Neural-network predictions for possibly hypothetical materials (not first-principles results):

Ti4O4N (I4/m) was studied in ML-r²SCAN, where its bulk modulus equals 223 GPa.

Within ML-r²SCAN, CdBa4B3N6 (Im-3m) is found to have a plasma frequency of 2.0 eV.

Sn4ZnRh (I4/mcm) was studied in ML-r²SCAN, where its plasma frequency equals 4.2 eV.

A dilute Sb solute in fcc Pd was studied in ML-r²SCAN, where its heat of solution from its element equals -1.7 eV.